{"formula": "P42/mnm MgTa2O6(100) on F-43m InP(100)", "xc": "ML-r2SCAN+rVV10", "remark": "this method failed a lab check", "work of separation [J/m^2]": 0.79}